Estimates, from a fitted model

For each compound: ML-estimated Debye temperature [K]; ML-estimated room-temperature thermal conductivity [W/(m K)]
Sc2I: 243 3.51
NiPt2: 297 74
Gd2Al: 225 6.3
SrFe2Ir3: 251 9.6
Pr3Si4Ni11: 365 13.2
W6DySe8: 224 1.54
SrCu2As1.91Sb0.09: 253 13.4
PtTaTiV: 336 15.2
Nb20.4Ru5.244Co0.456Ge3.9: 404 12.5
Gd2Nb4SnAs4: 297 6.9
Eu2Tm4H2S9: 262 1.54
CaOs4Sb12: 268 2.18
Lu0.64Sc0.36MnSi: 370 3.68
Pr3Bi4Pd3: 183 2.49
As2EuGe2: 249 2.60
Ni5Ru2: 459 54
Nd3BI3Br9: 132 0.428
NdPd2Rh (Fm-3m, no. 225): 252 37.2
BaCuSb: 250 2.58
TbSP: 362 3.28
BaGe2Ir2: 244 18.7
Pt0.1Rh0.9: 422 97
C2RuCe (Amm2, no. 38): 367 7.2
Pd3Bi14: 116 13.3
SmTeAg2Ga2: 226 11.5
Y2Sn: 280 3.77
V9Fe: 431 27.1
AgNiTaO4: 318 1.69
Na2Ti2Sb2S: 208 1.44
Zn0.7Co0.3S: 324 4.55
TaPtGe: 253 5.6
HoAlGe: 345 21.9